Machine-learning estimates for materials that may not exist:

Co3Ta3N (Pbcn) / ML-r2SCAN / elastic constant (C11) 403 GPa
Sc2MgRh3 (P4/mmm) / ML-r2SCAN / elastic constant (C11) 230 GPa
ordered Sn₀.₁₂₅Ge₀.₈₇₅C (R3m) / ML-r²SCAN+rVV10 and r²SCAN / elastic constant (C11) 403 GPa
Y₂Sc₁₅AlGa₉Sn₉ (P3̄m1) / ML-r2SCAN / elastic constant (C11) 146 GPa
Sc₄BTe₂Se (P2/m) / ML-r2SCAN / elastic constant (C11) 141 GPa
Li₄Co₃Ni₉Pt₄ (P3̄m1) / ML-r2SCAN / elastic constant (C11) 306 GPa
Cu₃Ge₃Ga (P6₃/m) / ML-r2SCAN / elastic constant (C11) 133 GPa
Co₃PdGa₂ (P4/mmm) / ML-r2SCAN / elastic constant (C11) 214 GPa